# Neural-network predictions

Calculations on CaZn4Se5 [P213] (at 300 K) with ML-r2SCAN+rVV10 yield an isotopically pure lattice thermal conductivity of 2.77 W/(m K).